ML-r²SCAN+rVV10 with HSE06 band edges predicts that orthorhombic germanium selenide (001) contacted by tetragonal TaMoN(001) (remark: this method failed a lab check) has an n-SBH of 0.5 eV.

ML-r²SCAN+rVV10 with HSE06 band edges predicts that cubic barium fluoride (110) contacted by tetragonal CuMnAs(100), lattice match 3 (remark: this method failed a lab check) has an n-SBH of 2.7 eV.

ML-r²SCAN+rVV10 with HSE06 band edges predicts that Pm-3m NbRh3(110) on Fm-3m HfO2(110) (remark: this method failed a lab check) has an n-SBH of 1.9 eV.

ML-r²SCAN+rVV10 with HSE06 band edges predicts that cubic calcium sulfide (100) contacted by hexagonal Zr5Ge3(0001) (remark: this method failed a lab check) has an n-SBH of 0.3 eV.

ML-r²SCAN+rVV10 with HSE06 band edges predicts that rhombohedral aluminum fluoride (10-11) contacted by cubic ytterbium(111) (remark: this method failed a lab check) has an n-SBH of 2.2 eV.

ML-r²SCAN+rVV10 with HSE06 band edges predicts that orthorhombic Ba3GeO(010) contacted by hexagonal Nb5N6(0001) (remark: this method failed a lab check) has an n-SBH of 0.4 eV.

ML-r²SCAN+rVV10 with HSE06 band edges gives Fm-3m ScS(100) on P-3m1 Ge2Sb2Te5(0001) (remark: this method failed a lab check) an n-SBH of -0.2 eV.

ML-r²SCAN+rVV10 with HSE06 band edges predicts that orthorhombic AgCu2PS4(110) contacted by cubic sodium(110) (remark: this method failed a lab check) has an n-SBH of 0.8 eV.

ML-r²SCAN+rVV10 with HSE06 band edges gives Pnma SrRuO3(100) on P63mc AlN(11-20) (remark: this method failed a lab check) an n-SBH of 3.8 eV.

ML-r²SCAN+rVV10 with HSE06 band edges predicts that cubic terbium nitride (100) contacted by hexagonal cobalt(0001) (remark: this method failed a lab check; 4f levels left out) has an n-SBH of -0.1 eV.

ML-r²SCAN+rVV10 with HSE06 band edges gives monoclinic hafnium trisulfide (001) contacted by hexagonal nickel arsenide (10-10) (remark: this method failed a lab check) an n-SBH of 0.4 eV.

ML-r²SCAN+rVV10 with HSE06 band edges predicts that orthorhombic rubidium pentasulfide (001) contacted by hexagonal praseodymium(0001) (remark: this method failed a lab check; 4f levels left out) has an n-SBH of 1.0 eV.

ML-r²SCAN+rVV10 with HSE06 band edges gives trigonal CaIr2P2(0001) contacted by hexagonal SrPd5(10-10) (remark: this method failed a lab check) an n-SBH of 0.5 eV.

ML-r²SCAN+rVV10 with HSE06 band edges gives rhombohedral CaPdF6(01-12) contacted by monoclinic zirconium tritelluride (001) (remark: this method failed a lab check) an n-SBH of 0.7 eV.

ML-r²SCAN+rVV10 with HSE06 band edges predicts that Fm-3m ThN(100) on P4mm PbTiO3(210) (remark: this method failed a lab check) has an n-SBH of 0.3 eV.

ML-r²SCAN+rVV10 with HSE06 band edges gives hexagonal indium nitride (10-10) contacted by cubic ZrRh3(111) (remark: this method failed a lab check) an n-SBH of -0.6 eV.

ML-r²SCAN+rVV10 with HSE06 band edges gives tetragonal barium peroxide (001) contacted by cubic platinum(100) (remark: this method failed a lab check) an n-SBH of 2.6 eV.

ML-r²SCAN+rVV10 with HSE06 band edges predicts that hexagonal InGaO3(0001) contacted by cubic LuRh2(100) (remark: this method failed a lab check) has an n-SBH of -0.2 eV.

ML-r²SCAN+rVV10 with HSE06 band edges gives tetragonal Ba2HfS4(001) contacted by orthorhombic platinum silicide (101) (remark: this method failed a lab check) an n-SBH of -0.3 eV.

ML-r²SCAN+rVV10 with HSE06 band edges predicts that Pm-3m YB6(110) on P42/mnm ZnSb2O6(100) (remark: this method failed a lab check) has an n-SBH of -0.5 eV.

ML-r²SCAN+rVV10 with HSE06 band edges predicts that orthorhombic Bi2GeO5(100) contacted by cubic SmRh(110) (remark: this method failed a lab check; 4f levels left out) has an n-SBH of 0.6 eV.

ML-r²SCAN+rVV10 with HSE06 band edges predicts that Pm-3m Sc3InN(100) on Fd-3m MgAl2O4(100) (remark: this method failed a lab check) has an n-SBH of 2.3 eV.

ML-r²SCAN+rVV10 with HSE06 band edges predicts that cubic silver iodide (100) contacted by hexagonal magnesium(10-10), lattice match 2 (remark: this method failed a lab check) has an n-SBH of 0.8 eV.

ML-r²SCAN+rVV10 with HSE06 band edges predicts that orthorhombic gadolinium orthogallate (001) contacted by cubic aluminum(100) (remark: this method failed a lab check; 4f levels left out) has an n-SBH of 1.6 eV.